Surrogate-model predictions

Task: estimate the ML-HSE06 result for Lu on Hf's site next to Sn on Hf's site in baddeleyite-type HfO2 (remark: shallow levels aren't counted).
Answer: transition level for -1/-3 relative to the VBM 4.73 eV

Q: What does ML-estimated HSE06 give for a single W atom replacing C with As at a site normally held by Si as its nearest neighbour in 4H-SiC (remark: shallow levels aren't counted)?
A: The transition level above valence band (+2/+1) is 1.57 eV.